Crystal & Space group & Theory & Remark & Result \\
\hline
CdSe/MgSeTe (25% Te) heterojunction on a (001) InP substrate & - & ML-HSE06+SOC & this method failed a lab check & valence band offset E$_{v}$(first layer) − E$_{v}$(second layer) 0.21 eV \\
β-(Al$_{0.125}$Ga$_{0.875}$)$_{2}$O$_{3}$/β-Ga$_{2}$O$_{3}$ heterojunction on a ($\bar{2}$01) β-Al$_{0.25}$In$_{0.25}$Ga$_{1.5}$O$_{3}$ substrate & - & an ML model of a dielectric-dependent hybrid+SOC & this method failed a lab check & valence band offset E$_{v}$(first layer) − E$_{v}$(second layer) -0.01 eV \\
(201)-oriented Al$_{2}$TeS$_{2}$ surface & Cc & ML-r2SCAN+rVV10 & - & surface energy per unit area 0.61 J/m² \\
CuZn(110) on SiO2(100) (rutile structure) & - & ML-r2SCAN+rVV10 with HSE06 band edges & - & Schottky barrier to the conduction band 2.44 eV \\
CrSi on H-terminated diamond(111) & - & ML-r2SCAN with HSE06 band edges & this method failed a lab check & Schottky barrier to the conduction band 4.86 eV \\
(121)-oriented TlAuTe surface & Pbca & ML-DFT (r2SCAN) & - & surface energy per unit area 0.24 J/m² \\
(012)-oriented Ni$_{4}$GeC$_{3}$ surface & P2$_{1}$/m & ML-DFT (r2SCAN) & - & surface energy per unit area 1.38 J/m² \\
In$_{0.0625}$Al$_{0.25}$Ga$_{0.6875}$N/In$_{0.3125}$Al$_{0.4375}$Ga$_{0.25}$N heterojunction on a (0001) GaN substrate & - & ML-HSE06+SOC & this method failed a lab check & valence band offset E$_{v}$(first layer) − E$_{v}$(second layer) -0.20 eV \\